Learned estimates of DFT results for possibly hypothetical materials (not simulated directly)

crystal; symmetry; functional; plasma frequency ω_p [eV]
monoclinic CrFe2Pd8 intermetallic; C2/m; ML-DFT (r2SCAN); 3.49
monoclinic Si2Zn7In2; C2/m; ML-DFT (r2SCAN); 6.04
Au3Ge2; P-1; ML-DFT (r2SCAN); 4.94
rhombohedral Fe2Ga3 intermetallic; R-3c; ML-DFT (r2SCAN); 2.17
tetragonal Ca2IrZn3In4 intermetallic; P-4m2; ML-DFT (r2SCAN); 5.02
monoclinic Ti5Cu30Si12Sn8; Pm; ML-DFT (r2SCAN); 2.52
cubic Au4PdIn12 intermetallic; Im-3m; ML-DFT (r2SCAN); 5.87
SnRh6GeAs3; P-6m2; ML-DFT (r2SCAN); 3.18